Estimates from a network trained on simulations for real and hypothetical materials.

At the ML-r2SCAN level, amorphous Si-La-O-N (cation ratio Si:La = 73:27, N/(N+O) = 0.2) (remark: a learned potential made the glass) shows a static dielectric constant of 10.